Output of a DFT surrogate for possibly hypothetical materials

Crystal & Symmetry & System & Theory & Remark & Result \\
\hline
AlP$_{0.75}$As$_{0.25}$/Zn$_{0.875}$Mg$_{0.125}$S$_{0.375}$Se$_{0.625}$ heterojunction (substrate: GaAs$_{0.875}$P$_{0.125}$(001)) & - & - & ML-HSE06+SOC & this method failed a lab check & electron barrier from the first layer into the second 0.25 eV \\
75.1HfO$_2$·19WO$_3$·5.8La$_2$O$_3$ glass & - & - & ML-r²SCAN+rVV10 & a learned potential made the glass & Young's modulus 107 GPa \\
tetragonal Ca$_4$Cu$_2$WMoO$_{12}$ & P4/m & - & ML-r²SCAN & - & shear modulus 63 GPa \\
crystalline Mo$_3$TiN$_4$/a-ZrO$_2$ interface, with 7 O/nm² at the interface & - & - & ML-r²SCAN & a learned potential made the glass & unrelaxed work of separation 3.84 J/m² \\
tetragonal Sr-Fe-Au compound SrFe$_4$Au$_8$ & I4/mmm & - & ML-r²SCAN & - & plasma frequency 4.02 eV \\
largely disordered PdSn on amorphous Al2O3 with 4.5 O/nm² between them & - & - & ML-r²SCAN & a learned potential made the glass & unrelaxed work of separation 2.40 J/m² \\
monoclinic KV(HPO$_3$)$_2$ & C2/m & point defect Va$_\text{V}$, under the most favorable growth conditions for the defect & ML-r²SCAN with HSE06 band edges & further charges may be stable & formation energy with Fermi level in mid gap 2.85 eV \\
hexagonal MgCN$_2$ & P6$_3$/mmc & point defect Va$_\text{N}$ & ML-r²SCAN with HSE06 band edges & further charges may be stable & transition level above valence band (0/-1) 4.38 eV \\
crystalline MnZr/a-HfO$_2$ interface & - & - & ML-r²SCAN & a learned potential made the glass & unrelaxed work of separation 3.67 J/m² \\
Ti2Ir9Zn & P4/mmm & (110) surface & ML-r²SCAN & - & work function 4.70 eV \\
Gd2TiO5 & Pnma & F on O's site, in the growth that favours it most & ML-r²SCAN with HSE06 band edges & further charges may be stable & formation energy with Fermi level in mid gap -1.13 eV \\
Sc3RuC4 on SiGe(001) & - & - & ML-r²SCAN with HSE06 band edges & this method failed a lab check & electron barrier 0.40 eV \\
non-crystalline Zr$_{61}$W$_{31}$Ir$_8$ & - & - & ML-r²SCAN & a learned potential made the glass; the modulus is about 15% above a fully relaxed glass's & Young's modulus 94 GPa \\
56ZnO·44ZrO$_2$ glass & - & - & ML-r²SCAN & a learned potential made the glass & static dielectric constant 19.0 \\
amorphous La64Nb23Ti13 oxide & - & - & ML-r²SCAN with HSE06's shift & a learned potential made the glass; this method failed a lab check & estimated Tauc gap 4.64 eV \\
monoclinic SrLaMgTaO$_6$ & P2$_1$ & - & ML-r²SCAN+U & - & estimated band gap 4.77 eV \\
trigonal Li$_2$CeP$_2$(0001)/monoclinic ScNbO$_4$(110) junction & - & - & ML-r²SCAN+rVV10 & this method failed a lab check & work of separation 0.86 J/m² \\
SrSc2N2 & P63/mmc & - & ML-r²SCAN & without LO-TO splitting & top optical phonon 542 cm-1 \\
Si$_{0.54}$Ta$_{0.46}$O$_{0.957}$N$_{0.849}$ glass & - & - & ML-r²SCAN+rVV10 & a learned potential made the glass & density 5.90 g/cm³ \\
amorphous Si79Ni21 oxide & - & - & ML-r²SCAN+rVV10 & a learned potential made the glass & Young's modulus 66 GPa \\
rhombohedral Mg-Ir-Al compound Mg$_2$Ir$_3$Al & R$\bar{3}$m & - & ML-r²SCAN & - & estimated band gap 0.00 eV \\
β-AlGa$_{0.5}$In$_{0.5}$O$_3$/β-Ga$_{1.75}$In$_{0.25}$O$_3$ heterojunction (substrate: β-AlIn$_{0.5}$Ga$_{0.5}$O$_3$(001)) & - & - & an ML model of a dielectric-dependent hybrid+SOC & this method failed a lab check & electron barrier from the first layer into the second -0.29 eV \\
Pd(111) in contact with B-terminated Ta$_2$B(001) & - & - & ML-r²SCAN+rVV10 & this method failed a lab check & work of separation 4.74 J/m² \\
fenaksite (KNaFeSi$_4$O$_{10}$) & - & - & ML-r²SCAN & without LO-TO splitting & top optical phonon 1133 cm-1 \\